# A fitted model's guesses for materials that may not exist

ML-r2SCAN meta-GGA run on Li₃Be₂(PO₄)F₄ [P-4], (100) facet finished: surface energy = 0.6 J/m2
ML-r2SCAN+rVV10 run on amorphous Ga₃₀Mg₃₂Se₃₈ (remark: a learned potential made the glass) finished: formation energy = -0.8 eV/atom
ML-r2SCAN meta-GGA run on CuCNH₂F₂ [P2₁2₁2₁] finished: energy of formation = -0.9 eV/atom
ML-HSE06 hybrid DFT run on aluminum oxide (Al₂O₃) [C2/m], Ni substituting for Al (remark: further charges may be stable) finished: transition level above valence band (+1/0) = 0.8 eV
ML-r2SCAN meta-GGA run on TiNbTa₂Ru₂Sn₂ [P-4m2] finished: energy of formation = -0.3 eV/atom
ML-HSE06 hybrid DFT run on Li₂FeRhO₄ [Imma], (123) facet, from the bulk band edges finished: ionization energy = 5.4 eV
ML-r2SCAN+rVV10 run on ordered Hg₀.₅Zn₀.₅Te [Pca2₁] finished: energy of formation = -0.3 eV/atom
ML-HSE06 hybrid DFT run on Rb₂CoO₄ [Pnma] finished: estimated band gap = 2.3 eV
ML-HSE06+SOC run on AlAs₀.₁₂₅Sb₀.₈₇₅/In₀.₂₅Ga₀.₇₅Sb interface (substrate: InAs(001)) (remark: this method failed a lab check) finished: electron barrier from the first layer into the second = -0.5 eV
ML-r2SCAN+rVV10 with HSE06 band edges run on CdBr₂(0001) grown on YAlO₃(100), coincidence cell 2 finished: valence offset (film less substrate) = -0.2 eV
ML-BEEF-vdW, on RPBE's structures run on Ac₂Mg₃ [Cmcm], (010) facet finished: adsorption energy of H by BEEF-vdW = -0.5 eV
ML-r2SCAN with HSE06 band edges run on MnB/GaSb(100) Schottky contact (remark: this method failed a lab check) finished: electron barrier = 0.4 eV
ML-HSE06+SOC run on GaAs/In₀.₀₆₂₅Al₀.₉₃₇₅As interface (substrate: AlP(001)) (remark: this method failed a lab check) finished: electron barrier from the first layer into the second = -0.4 eV
ML-r2SCAN meta-GGA run on GeTa₅WSeS₆ [Pm] finished: shear modulus = 47 GPa
ML-r2SCAN+U run on Rb₂Zr(AsO₄)₂ [P-3] finished: energy of formation = -2.3 eV/atom
ML-r2SCAN meta-GGA run on SrAu₂Al₅ [Immm] finished: plasma frequency = 4.9 eV
ML-r2SCAN meta-GGA run on Pt alloyed with Mg (T = 900 K) finished: free energy of segregation to grain boundaries = 0.1 eV
ML-DD-RSH-CAM run on MgReN3 [P21], N on Re's site (remark: further charges may be stable) finished: transition level above valence band (0/-1) = 2.5 eV
ML-r2SCAN+rVV10 run on Hf₂Sb₂S₇ [Imm2], neutral S-site vacancy, S-rich finished: defect formation energy = 1.4 eV
ML-HSE06 hybrid DFT run on Ge₆Te₅Pb₆S₅ [Cm] finished: estimated band gap = 0.6 eV
ML-r2SCAN meta-GGA run on Cu₂VYO₄ [P-3m1], Y and V on each other's sites, charge: 0 finished: energy to exchange two nearby atoms = 1.1 eV
ML-r2SCAN meta-GGA run on NiGeWO₆ [P312], (0001) facet finished: ionization energy = 7.0 eV
ML-r2SCAN meta-GGA run on ZrCu₅/InAs(100) Schottky contact finished: interface energy = 0.4 J/m²
ML-r2SCAN with HSE06 band edges run on K₂Ge₂Si₂O₇ [P-3m1], Si interstitial (remark: further charges may be stable) finished: transition level above valence band (+1/0) = 2.9 eV